# Learned estimates of DFT results for materials that may not exist (not calculations)

At the ML-r²SCAN level, V3Pt deposited on diamond(111) shows a γ_int of 3.30 J m⁻².

At the ML-r²SCAN level, ZrOs deposited on Si(100), with B segregation shows a γ_int of 0.73 J m⁻².